Machine-learning estimates, not calculations

| compound | theory | remark | work of separation [J/m²] |
|---|---|---|---|
| Ce(001) on a Si-ended 312 MAX-structured Ti3SiC2(0001) substrate | ML-predicted r²SCAN+rVV10 | this method has passed no lab check, and failed one on pairs that react | 3.42 |
| film of Al(111) (Fm-3m) on InTe(110) (Fm-3m) | ML-predicted r²SCAN+rVV10 | - | 0.86 |